Formula, Space group, Functional, Clamped-ion permittivity ε_∞ computed with the r2SCAN functional
H2Se, Pbcm, ML-DFT (r2SCAN), 3.34